Estimated by a model fitted to DFT

crystal & theory & remark & work of separation [J/m^2] \\
\hline
P63/mmc AuSn(10-10) on P63/mcm Zr5Al3C(10-10) & ML-r²SCAN+rVV10 & - & 2.86 \\
Cd(0001)–LaScO$_{3}$(100) interface & ML-r²SCAN+rVV10 & this method failed a lab check: a work of adhesion's change between two substrates & 0.66 \\